Output of a DFT surrogate:

When Mn3Al4B3 (space group P63mc) is calculated with ML-r2SCAN, the shear modulus is 105 GPa. We ran ML-r2SCAN+rVV10 on GaNi₄Y₂Ge₃ (space group P4mm) and found that its shear modulus is 53 GPa. When MgGdLa₁₀Ge₄SbP₃ (space group P4mm) is calculated with ML-r2SCAN, the shear modulus is 32.8 GPa. We ran ML-r2SCAN on Rh₂Ta (space group I4₁/amd) and found that its shear modulus is 102 GPa.